Surrogate-model predictions

Q: What does surrogate HSE06 give for an extra Be atom between lattice sites next to substitutional Si on the O site in monoclinic ZrO2 in P21/c?
A: The binding energy in the neutral charge state is 3.97 eV.

Task: estimate the ML-predicted HSE06 result for silver replacing an indium atom next to potassium in place of one indium atom in bixbyite In2O3.
Answer: binding energy (attraction positive) for Ag_In(-2) + K_In(-2) → Ag_In–K_In(-4) -1.29 eV

Q: What does estimated HSE06 give for In on Hf's site next to La on Zr's site in HfZrO4 in Pc (an ordered alloy)?
A: The binding energy (positive if they attract) (Fermi level at mid-gap) is -0.08 eV.

Q: What does ML-estimated HSE06 give for interstitial Fe next to interstitial O in diamond?
A: The charge-conserving binding energy for Fe_i(+2) + O_i(0) → Fe_i–O_i(+2) is 1.84 eV.

Q: What does ML-HSE06 give for a Ge_Sn substitution beside substitutional F on the O sublattice in α-SnO in P4/nmm?
A: The fixed-charge binding energy for F_O(+1) + Ge_Sn(0) → F_O–Ge_Sn(+1) is 0 eV.

Q: What does estimated HSE06 give for Si on the Ga sublattice directly beside one Cl atom in an interstitial position in monoclinic Ga2O3?
A: The charge-neutral pair binding energy is 1.04 eV.

Task: estimate the surrogate HSE06 result for the C_Ti-H_i pair in anatase (TiO2).
Answer: binding energy (positive if they attract) (C_Ti(+1) + H_i(+1) → C_Ti–H_i(+2)) 0.72 eV

Task: estimate the ML-predicted HSE06 result for the F_O substitutional defect adjacent to substitutional Zr on the La site in hexagonal La2O3 in P-3m1.
Answer: stabilization energy of the pair in F_O(+1) + Zr_La(+1) → F_O–Zr_La(+2) 0.17 eV

Task: estimate the ML-HSE06 result for a Sr atom occupying an Al site paired with an extra, interstitial O atom in α-Al2O3.
Answer: complex binding energy, Sr_Al(-1) + O_i(0) → Sr_Al–O_i(-1) 0.75 eV

Task: estimate the surrogate HSE06 result for the 1NN complex of N on the Te sublattice with Zr at a site normally held by Cd in zinc-blende CdTe.
Answer: pair binding energy (N_Te(-1) + Zr_Cd(+2) → N_Te–Zr_Cd(+1)) 0.82 eV

Q: What does surrogate HSE06 give for a Sn_Ga substitution next to an extra, interstitial Na atom in wurtzite GaN?
A: The binding energy associated with Sn_Ga(+1) + Na_i(+1) + 2 e⁻ → Sn_Ga–Na_i(0) is -0.21 eV.

Task: estimate the estimated HSE06 result for Be on Si's site next to Te on Si's site in c-Si.
Answer: neutral binding energy 3.84 eV